Exercise 4. Use the fact that the ML-estimated elastic stiffness constant C11 of Nb0.76Mo0.24 is 273 GPa.
Here, TiLi5Br3O12 has an ML-estimated stiffness coefficient C11 of 68 GPa.